Q: What does ML-HSE06 give for Si at the B position (Si_B) in CaB2S4 [Pbcn] (remark: further charges may be stable)?
A: The transition level below conduction band (+1/0) is 1.5 eV.

Q: What does ML-HSE06 give for Cu on Zn's site in ZnV2O6 [C2/m] (remark: further charges may be stable)?
A: The transition level below conduction band (+1/0) is 3.0 eV.

Q: What does ML-HSE06 give for a Co interstitial (Co_i) in BN [P63mc] (remark: further charges may be stable)?
A: The transition level below conduction band (+1/0) is 3.3 eV.

Task: estimate the ML-r2SCAN+rVV10 with HSE06 band edges result for In at the Cd position (In_Cd) in Hg3CdS4 [Pmn21] (remark: further charges may be stable).
Answer: transition level below conduction band (+1/0) 0.0 eV

Task: estimate the ML-r2SCAN with HSE06 band edges result for Al at the Zn position (Al_Zn) in ZnO [P63mc] (remark: further charges may be stable).
Answer: transition level below conduction band (+1/0) 0.0 eV

Q: What does ML-HSE06 give for a P vacancy defect (Vac_P) in BeGeAsP [I212121] (remark: further charges may be stable)?
A: The transition level below conduction band (+1/0) is 0.9 eV.

Task: estimate the ML-r2SCAN with HSE06 band edges result for interstitial Ac in AcCl3 [Pnma] (remark: further charges may be stable).
Answer: transition level below conduction band (+1/0) 0.5 eV

Task: estimate the ML-HSE06 result for Te at the P position (Te_P) in LiBeP [P4/nmm] (remark: further charges may be stable).
Answer: transition level below conduction band (+1/0) 0.0 eV

Task: estimate the ML-HSE06 result for vanadium at the Sn position in orthorhombic CaSnO3 (remark: further charges may be stable).
Answer: transition level below conduction band (+1/0) 1.8 eV

Q: What does ML-HSE06 give for S at the N position (S_N) in MgZrN2 [R-3m] (remark: further charges may be stable)?
A: The transition level below conduction band (+1/0) is 0.0 eV.

Task: estimate the ML-HSE06 result for Sb on Sn's site in Cu2CdSnSe2S2 [C2] (remark: further charges may be stable).
Answer: transition level below conduction band (+1/0) 0.2 eV

Task: estimate the ML-r2SCAN with HSE06 band edges result for Dy on Mg's site in Mg3ZnO4 [P-43m] (remark: further charges may be stable; 4f levels left out).
Answer: transition level below conduction band (+1/0) 0.1 eV